PdSiTeO6 in P312
functional: ML-r2SCAN
Debye temperature: 569 K